Approximate values from a learned model for known or invented materials:

- Li$_{3}$OBr (lithium oxide bromide) (#221): ML-r2SCAN and r2SCAN+rVV10 total (electronic + ionic) dielectric constant 11.3